Estimated by a model fitted to DFT

Within ML-predicted HSE06, interstitial Mn beside Mg replacing a Hf atom in monoclinic HfO2 is found to have a pair binding energy at total charge -3 of 0.04 eV.
A vacancy of C next to interstitial Fe in diamond (C) was studied in estimated HSE06, where its defect-pair binding energy for v_C(-1) + Fe_i(+1) → v_C–Fe_i(0) equals 6.52 eV.
Ba on Al's site next to Hf on Al's site in rhombohedral LaAlO3 was studied in ML-estimated HSE06, where its binding energy of the pair in charge state +3 equals -0.14 eV.
The Ga_Ir–V_Ir complex in Ir (fcc) was studied in ML-estimated r2SCAN, where its energy barrier for diffusion (excluding formation) equals 2.37 eV.